ML estimates for possibly hypothetical materials (not simulated directly).

When V₄MgSc₅ in P4/mmm is calculated with ML-DFT-r2SCAN, the plasmonic figure of merit −ε′/ε″ at 633 nm is 0.03. We ran ML-DFT-r2SCAN on RuNaF₇ in P2₁/c and found that its c-axis hole mass m_h,c is 28.3 m_0.